ML-r2SCAN predicts that the (001) surface of K4(S2)(CO3) (Amm2) has a specific surface energy of 0.26 J m⁻².

ML-HSE06 + SOC gives In0.625Al0.375As/Al0.75Ga0.25As0.1875Sb0.8125 on GaP(001) (remark: this method failed a lab check) a CBM of Al0.75Ga0.25As0.1875Sb0.8125 relative to In0.625Al0.375As of -0.05 eV.

ML-HSE06+D3 predicts that AsC2CrF13 (No. 14) has a ΔE_f of -2.15 eV atom⁻¹.

ML-r2SCAN+rVV10 predicts that MoAg2Se4 (2L) (remark: this method failed a lab check) has a work of separation of 0.290 J m⁻².

ML-r2SCAN+rVV10 predicts that MgRuSe4 (No. 14) has an isotropic average of the lattice thermal conductivity tensor at 300 K without isotopic disorder (phonon Boltzmann equation, r2SCAN meta-GGA) of 9.1 W m-1 K-1.

ML-r2SCAN gives Ba3O16P2Ra3Sb2 (No. 44) a static k value of 15.0.

ML-r2SCAN+rVV10 gives AgMg(110) on MoB2(01−12) (rhombohedral MoB2 structure) (remark: this method failed a lab check) a work of separation of 2.53 J m⁻².

ML-r2SCAN gives YAg3PdO4 (P-43m) a G of 14.0 GPa.

ML-r2SCAN with HSE06 band edges gives a calcium vacancy in Al2As4Ca3 (No. 15) (under the most favorable growth conditions for the defect) (remark: further charges may be stable) a defect formation enthalpy with the Fermi energy at midgap of 0.18 eV.

ML-r2SCAN predicts that the AlBSe4Zn(100) surface (No. 82) has a specific surface energy of 0.51 J m⁻².

ML-r2SCAN+rVV10 gives the KTaTe3(10-10) surface (No. 194) a vacuum work function of 4.29 eV.

ML-r2SCAN gives O32Pa7TaTm8 (No. 1) a r2SCAN electronic dielectric constant of 4.86.

ML-r2SCAN with HSE06 band edges predicts that nickel arsenide in contact with zinc oxide (000-1) (remark: this method failed a lab check) has an n-SBH of 0.47 eV.

ML-r2SCAN gives the CaGe2Li4Mg2N6(001) surface (No. 2) an IP of 3.76 eV.

ML-r2SCAN gives the AlMnN2(213) surface (No. 122) a specific surface energy of 1.88 J m⁻².

ML-r2SCAN+rVV10 gives amorphous Ga55Al28W17 oxide (remark: a learned potential made the glass) a Young's modulus of 88 GPa.

ML-r2SCAN with HSE06 band edges gives cobalt replacing zinc in CaO2Zn (No. 62) (remark: further charges may be stable) an ε(0/1-) − E_v of 3.79 eV.

ML-r2SCAN+rVV10 predicts that Co8Ge (I4/mmm) has a ΔE_f of 0.01 eV atom⁻¹.

ML-r2SCAN gives NiRhScSn (No. 1) a G of 55 GPa.

ML-HSE06 predicts that Al2Nb4O11 (No. 15) has a static k value of 20.5.

ML-r2SCAN predicts that the dilute limit of S doping in Ag (No. 225) has a ΔH_sol (elemental solute reference) of 0.40 eV.

ML-r2SCAN+rVV10 gives the (10-1) surface of Sb3PSe6 (P21/m) (from the bulk band edges) an IP of 4.85 eV.

ML-r2SCAN+rVV10 with HSE06 band edges gives α-In2Se3 monolayer (octahedral indium down)/ruthenium dioxide (110) (remark: this method failed a lab check) an n-SBH of 0.10 eV.

ML-HSE06 gives CuScS2 (P3m1) a ΔE_f of -1.50 eV atom⁻¹.

ML-r2SCAN+rVV10 gives InNaSr2Te3 (No. 160) a G of 13.9 GPa.

ML-r2SCAN+U and HSE06 predicts that Co3F4O2 (No. 2) has a static k value of 9.7.

ML-r2SCAN gives amorphous Si65Sr24Sc11 oxide (remark: a learned potential made the glass) an energy of formation (E_form) of -3.12 eV atom⁻¹.

ML-r2SCAN+rVV10 with HSE06 band edges predicts that platinum disulfide monolayer/nickel disilicide (110) (remark: this method failed a lab check) has an n-SBH of 0.90 eV.

ML-r2SCAN, quasi-harmonic to first order predicts that Cu3NiGe8 (Pm-3m) has a r²SCAN orientation-averaged coefficient of linear thermal expansion at 300 K of 17.0 ×10⁻⁶ K⁻¹.

ML-r2SCAN gives the Hf3OZn(132) surface (No. 63) a meta-GGA (r2SCAN) adsorption energy for *F of -2.93 eV.

ML-r2SCAN predicts that the Mo3Co–silica interface (remark: a learned potential made the glass) has an unrelaxed work of separation of 1.67 J m⁻².

ML-r2SCAN+rVV10 with HSE06 band edges predicts that h-BN monolayer/iron (100) (remark: this method failed a lab check) has an n-SBH of 1.81 eV.